Estimates, from a fitted model

compound | ML-estimated lattice thermal conductivity [W/(m K)]
TbCuP2 (P4/nmm): 5.2
RuSb2S: 4.69
MnTl2Se2: 0.82
HoCo10W2 (I4/mmm): 7.7
TaCoTe3: 2.47
Ir0.995Rh0.005As2: 20.2
Nb5VGe5B: 7.5
Cu0.01Bi2Te2Se0.7S0.3 (R-3m): 0.75
TlPd2S: 0.83
CoRuSi6: 8.0
Na4CdBi2: 0.64
CaFe0.4Rh1.6Si2: 7.2
MgBa2Sb2 (P-3m1): 0.99
GeOS (F-43m): 7.4
Ca3TbAg3P4: 1.78
CsGdHgTe3: 0.54
GeBi4Se7: 0.78
HfAuFe: 7.6
Ga2TeSe4: 2.73
Cu0.97Ag0.03AlTe2: 4.51
Cu0.01Bi2S0.8Te0.2Se2: 0.66
GdIrSn2: 3.06
ScTiSe3: 2.84
HfCd2Sb2: 1.31
Pt0.995Pd0.005As2: 19.9
ZnScTeO: 2.64